Approximate values: calculated results with some random noise added.

Q: What is the approximate r2SCAN lowest energy found relative to the nearest-neighbour configuration for defects 3.56 Å apart in charge state +2 for a complex of a substitutional nitrogen impurity and a substitutional arsenic impurity in diamond (C)? A: about -0.02 eV.
For a complex of a missing oxygen atom and a substitutional fluorine impurity at the oxygen site in α-Al2O3 (R-3c), the lowest energy found relative to the nearest-neighbour configuration for defects 3.96 Å apart in charge state +3 at the approximate r2SCAN level of theory is 0.08 eV.
Our approximate r2SCAN estimate of the lowest energy found relative to the nearest-neighbour configuration for defects 4.0 Å apart in charge state -1 for a complex of a missing yttrium atom and a missing oxygen atom in cubic Y2O3 (Ia-3) is 1.72 eV.
Estimated lowest energy found relative to the nearest-neighbour configuration for defects 3.86 Å apart in charge state +1 for a complex of a substitutional yttrium impurity at the aluminum site and a substitutional chlorine impurity at the oxygen site in corundum (Al2O3) (approximate r2SCAN): about 0.28 eV.
If approximate r2SCAN is used for Ca on Ga's site next to In on Ga's site in wurtzite GaN (P63mc), the resulting lowest energy found relative to the nearest-neighbour configuration for defects 4.5 Å apart in charge state -1 is -0.23 eV.
When F on O's site next to F on O's site in cubic Sc2O3 (Ia-3) is treated with approximate r2SCAN, the lowest energy found relative to the nearest-neighbour configuration for defects 4.34 Å apart in charge state +2 is about -0.14 eV.
The lowest energy found relative to the nearest-neighbour configuration for defects 4.24 Å apart in charge state -2 that approximate r2SCAN assigns to a complex of a substitutional scandium impurity at the hafnium site and a substitutional nitrogen impurity at the oxygen site in ordered Hf0.5Zr0.5O2 (Pc, ordered mixed crystal) is about -0.07 eV.
The approximate r2SCAN functional places the lowest energy found relative to the nearest-neighbour configuration for defects 2.52 Å apart in charge state +1 for N on C's site next to Sn on C's site in C (Fd-3m) at about 1.54 eV.
Approximate r2SCAN puts the lowest energy found relative to the nearest-neighbour configuration for defects 3.69 Å apart in charge state 0 for a complex of a substitutional fluorine impurity at the oxygen site and a substitutional boron impurity at the silicon site in sinoite (Si2N2O) at 1.99 eV.
In approximate r2SCAN, the lowest energy found relative to the nearest-neighbour configuration for defects 4.34 Å apart in charge state +2 associated with a complex of a substitutional chlorine impurity at the oxygen site and a substitutional chlorine impurity at the oxygen site in alpha-Al2O3 (R-3c) is about 0.55 eV.
We report the approximate r2SCAN lowest energy found relative to the nearest-neighbour configuration for defects 4.65 Å apart in charge state -2 for a complex of a substitutional lanthanum impurity at the hafnium site and a substitutional boron impurity at the silicon site in hafnon (HfSiO4) as 0.1 eV.
For the lowest energy found relative to the nearest-neighbour configuration for defects 3.53 Å apart in charge state -3 for a complex of a missing zirconium atom and a substitutional fluorine impurity at the oxygen site in ordered Hf0.5Zr0.5O2 (Pc, ordered mixed crystal) (remark: F_O–v_Zr can rearrange into a lower defect), the approximate r2SCAN value is about 0.8 eV.
Checked the approximate r2SCAN lowest energy found relative to the nearest-neighbour configuration for defects 4.0 Å apart in charge state -3 for a complex of a substitutional strontium impurity at the hafnium site and a substitutional nitrogen impurity at the oxygen site in HfO2 (Pca2_1) and got -0.19 eV.
For a complex of a substitutional tin impurity and a substitutional boron impurity in Si-I, approximate r2SCAN gives the lowest energy found relative to the nearest-neighbour configuration for defects 3.85 Å apart in charge state -1 as 0.02 eV.
For reference, the approximate r2SCAN lowest energy found relative to the nearest-neighbour configuration for defects 4.28 Å apart in charge state +1 for Zn on In's site next to a vacancy of O in bixbyite In2O3 (Ia-3) is 1.0 eV.
Entry for a complex of a substitutional germanium impurity at the gallium site and a substitutional carbon impurity at the oxygen site in monoclinic Ga2O3: approximate r2SCAN lowest energy found relative to the nearest-neighbour configuration for defects 4.41 Å apart in charge state -1 = 1.1 eV.
